Surrogate-model predictions

Im-3m Na(111) on P6/mmm FeSn(0001)
functional: ML-r2SCAN+rVV10
interfacial work of separation: 1.58 J m⁻²